Surrogate-model predictions for known or invented materials (not calculations).

Na(110) in contact with BaF2(110)
functional: ML-r2SCAN+rVV10
remark: this method failed a lab check
work of separation: 0.35 J/m²

Zr(0001) in contact with YB6(111)
functional: ML-r2SCAN+rVV10
remark: this method failed a lab check
work of separation: 3.43 J/m²

In(101) on HfGeO4(001) (scheelite structure)
functional: ML-r2SCAN+rVV10
remark: this method failed a lab check
work of separation: 0.46 J/m²

V(110) in contact with La-terminated La2SiO5(010)
functional: ML-r2SCAN+rVV10
remark: this method failed a lab check
work of separation: 1.69 J/m²

Au(001) on AlPO4(10−12) (berlinite structure)
functional: ML-r2SCAN+rVV10
remark: this method failed a lab check
work of separation: 0.43 J/m²

Cr(110) on NiGe(111) (MnP structure)
functional: ML-r2SCAN+rVV10
remark: this method failed a lab check
work of separation: 3.51 J/m²

Pd(111) in contact with NiSi2(110)
functional: ML-r2SCAN+rVV10
remark: this method failed a lab check
work of separation: 4.11 J/m²

Pd(111) in contact with ZrN(001)
functional: ML-r2SCAN+rVV10
remark: this method failed a lab check
work of separation: 3.58 J/m²